Rough figures, taken from calculations and perturbed at random.

Within the approximate HSE06 approximation, the binding energy (positive if they attract) (Fermi level at mid-gap) for a Si vacancy defect adjacent to a C-on-Si substitution (Vac_{Si}–C_{Si}) in beta-Si3N4 (No. 176) (remark: the host may rearrange around C_Si–v_Si(-2); C_Si–v_Si can rearrange into a lower defect; v_Si can rearrange into a lower defect) takes the value 1.20 eV.
The approximate PBE0 value of the binding energy (positive if they attract) (Zr_Sc(+1) + v_O(0) → Zr_Sc–v_O(+1)) for an O vacancy defect adjacent to a Zr-on-Sc substitution (Vac_{O}–Zr_{Sc}) in cubic Sc2O3 is about 0.14 eV.
At the approximate r2SCAN level, the binding energy (positive if they attract) (Si_Ga(+1) + O_i(0) → Si_Ga–O_i(+1)) for an O self-interstitial adjacent to a Si-on-Ga substitution (O_{i}–Si_{Ga}) in monoclinic InGaZnO4 (No. 10, atomically ordered alloy) is about -0.27 eV.
The table lists the approximate HSE06 binding energy (positive if they attract) (Li_Zn(-1) + W_In(+1) → Li_Zn–W_In(0)) for Li on Zn's site next to W on In's site in InGaZnO4 (P2/m, an ordered alloy) as 0.5 eV.
Based on approximate PBE0, the binding energy (positive if they attract) (N_O(+4) + Sc_Zr(-1) → N_O–Sc_Zr(+3)) for a Sc-on-Zr substitution adjacent to a N-on-O substitution (Sc_{Zr}–N_{O}) in monoclinic ZrO2 (remark: the host may rearrange around N_O–Sc_Zr(+3)) is estimated at 1.06 eV.
In the case of a Si-on-Ga substitution adjacent to a F-on-O substitution (Si_{Ga}–F_{O}) in monoclinic InGaZnO4 (No. 10, atomically ordered alloy), the binding energy (positive if they attract) (Fermi level at mid-gap) from approximate HSE06 is about -0.07 eV.
